Machine-learning estimates (not simulated directly)

formula  functional  remark  energy of formation from the elements [eV per atom]
non-crystalline As28Ge16S32Te24  ML-r2SCAN+rVV10  a learned potential made the glass  -0.1